Predictions of a model fitted to DFT for real and hypothetical materials (not simulated directly)

According to ML-r²SCAN+rVV10, amorphous Lu50Zr24Ti16W10 oxide (remark: a learned potential made the glass) has an E of 113 GPa.
According to ML-r²SCAN+rVV10, amorphous hafnium strontium zirconium oxide (Sr/(Hf+Sr+Zr) = 0.15, Zr/(Hf+Sr+Zr) = 0.13) (remark: a learned potential made the glass) has an E of 127 GPa.
According to ML-r²SCAN+rVV10, amorphous Ti57Hf27Al16 oxide (remark: a learned potential made the glass) has an E of 136 GPa.
At the ML-r²SCAN+rVV10 level, amorphous aluminum tin indium oxide (Sn/(Al+Sn+In) = 0.4, In/(Al+Sn+In) = 0.11) (remark: a learned potential made the glass) shows an E of 144 GPa.
At the ML-r²SCAN+rVV10 level, amorphous Zn36Hf31Sn23In10 oxide (remark: a learned potential made the glass) shows an E of 121 GPa.
At the ML-r²SCAN+rVV10 level, amorphous tellurium lead oxide (Pb/(Te+Pb) = 0.46) (remark: a learned potential made the glass) shows an E of 30 GPa.
At the ML-r²SCAN+rVV10 level, amorphous Bi/Al-doped La2O3 (14 cation % Bi and 9 cation % Al) (remark: a learned potential made the glass) shows an E of 72 GPa.
According to ML-r²SCAN+rVV10, amorphous zirconium niobium barium tungsten oxide (Nb/(Zr+Nb+Ba+W) = 0.26, Ba/(Zr+Nb+Ba+W) = 0.25, W/(Zr+Nb+Ba+W) = 0.21) (remark: a learned potential made the glass) has an E of 57 GPa.